Machine-learning estimates, not calculations

With ML-estimated hybrid DFT (HSE06), we obtain for Cl on S's site next to Ni on W's site in 2H-WS2 [P63/mmc] a binding energy E$_{b}$ for Cl$_{S}$ (q = 0) + Ni$_{W}$ (q = -2) ⇌ (Cl$_{S}$-Ni$_{W}$) (q = -2) (isolated defects minus complex) of 1.54 eV.
With surrogate hybrid DFT (HSE06), we obtain for a pair made of a substitutional carbon impurity at the hafnium site and a substitutional iron impurity at the hafnium site (C$_{Hf}$–Fe$_{Hf}$) in ordered Hf$_{0.5}$Zr$_{0.5}$O$_{2}$ [Pc, no. 7] (compositionally ordered alloy) (remark: shallow levels aren't counted) a transition level (4-/6-) below E$_{c}$ of 0.34 eV.
With ML-hybrid DFT (HSE06), we obtain for a pair made of a substitutional silver impurity at the carbon site and a substitutional antimony impurity at the silicon site (Ag$_{C}$–Sb$_{Si}$) in 4H-SiC a binding energy E$_{b}$ for E$_{F}$ at the CBM (isolated defects minus complex) of 1.72 eV.
Calculations on a pair made of a substitutional nitrogen impurity at the oxygen site and a substitutional nickel impurity at the zinc site (N$_{O}$–Ni$_{Zn}$) in wurtzite ZnO [P6$_{3}$mc, no. 186] with ML-hybrid DFT (HSE06) yield a binding energy E$_{b}$ for neutral pair from neutral constituents (isolated defects minus complex) of 0.37 eV.
Calculations on a pair made of a substitutional selenium impurity at the oxygen site and a hydrogen interstitial (Se$_{O}$–H$_{i}$) in monoclinic HfO$_{2}$ [P2$_{1}$/c, no. 14] with ML-estimated hybrid DFT (HSE06) (remark: shallow levels aren't counted) yield a transition level (7+/5+) above E$_{v}$ of 0.56 eV.
With ML-hybrid DFT (HSE06), we obtain for a pair made of a substitutional silver impurity at the aluminum site and a substitutional chlorine impurity at the oxygen site (Ag$_{Al}$–Cl$_{O}$) in sapphire (Al$_{2}$O$_{3}$) a binding energy E$_{b}$ for E$_{F}$ at the VBM (isolated defects minus complex) of 0.62 eV.
Calculations on a pair made of a beryllium interstitial and a sodium interstitial (Be$_{i}$–Na$_{i}$) in monoclinic ZrO$_{2}$ with ML-estimated hybrid DFT (HSE06) yield a binding energy E$_{b}$ for Be$_{i}$ (q = -1) + Na$_{i}$ (q = 0) ⇌ (Be$_{i}$-Na$_{i}$) (q = -1) (isolated defects minus complex) of 0.74 eV.
Calculations on a pair made of a substitutional sodium impurity at the aluminum site and a substitutional sulfur impurity at the nitrogen site (Na$_{Al}$–S$_{N}$) in 2H-AlN with ML-hybrid DFT (HSE06) (remark: shallow levels aren't counted) yield an acceptor level (0/-) above E$_{v}$ of 1.29 eV.
With surrogate hybrid DFT (HSE06), we obtain for a pair made of a substitutional phosphorus impurity at the hafnium site and a substitutional sulfur impurity at the oxygen site (P$_{Hf}$–S$_{O}$) in zircon-type HfSiO$_{4}$ a binding energy E$_{b}$ for P$_{Hf}$ (q = +1) + S$_{O}$ (q = +2) ⇌ (P$_{Hf}$-S$_{O}$) (q = +3) (isolated defects minus complex) of 1.15 eV.
Calculations on a pair made of substitutional silver and substitutional carbon (Ag$_{Si}$–C$_{Si}$) in diamond cubic Si [Fd$\bar{3}$m, no. 227] with ML-hybrid DFT (HSE06) yield a binding energy E$_{b}$ for E$_{F}$ at the VBM (isolated defects minus complex) of 0.72 eV.
With ML-predicted DFT (r2SCAN), we obtain for vanadium interstitial migration in rutile GeO$_{2}$ [P4$_{2}$/mnm, no. 136] (charge state +1) a migration barrier of 1.14 eV.
Calculations on a pair made of a nitrogen-on-boron antisite defect and a substitutional tungsten impurity at the boron site (N$_{B}$–W$_{B}$) in h-BN [P6$_{3}$/mmc, no. 194] with estimated hybrid DFT (HSE06) yield a binding energy E$_{b}$ for E$_{F}$ at the VBM (isolated defects minus complex) of -1.47 eV.
Calculations on a silver-vacancy complex (Ag$_{Ge}$–v$_{Ge}$) in diamond-cubic Ge [Fd$\bar{3}$m, no. 227] with ML-hybrid DFT (HSE06) (remark: shallow levels aren't counted) yield a double acceptor level (-/2-) above E$_{v}$ of 0.46 eV.